Predictions of a model fitted to DFT (not first-principles results):

Crystal & Method & Valence band lineup (film measured from the substrate) [eV] \\
\hline
wurtzite-derived Mg$_2$PN$_3$(100) covered by cubic GaSb(110) & ML-r2SCAN+rVV10 with HSE06 band edges & 1.05 \\
Fm-3m NaBr(100) on Fm-3m SnTe(100) & ML-r2SCAN+rVV10 with HSE06 band edges & -3.14 \\
trigonal B$_2$O$_3$(01-11) covered by α-BiTaO$_4$(110) & ML-r2SCAN+rVV10 with HSE06 band edges & 0.87 \\
P63/m Ca5P3O12F(0001) on F-43m ZnSe(110) & ML-r2SCAN+rVV10 with HSE06 band edges & -2.47 \\
zinc-blende ZnTe(110) covered by orthorhombic CaCl$_2$(100) & ML-r2SCAN+rVV10 with HSE06 band edges & -3.25 \\
cubic HfPdSn(110) covered by monoclinic ZnSiO$_3$(110) & ML-r2SCAN+rVV10 with HSE06 band edges & -3.68 \\
F-43m GaSb(100) on P63/mmc K3As(0001) & ML-r2SCAN+rVV10 with HSE06 band edges & 0.61 \\
hexagonal WSe$_2$(0001) covered by tetragonal ZrO$_2$(001) & ML-r2SCAN+rVV10 with HSE06 band edges & -3.68 \\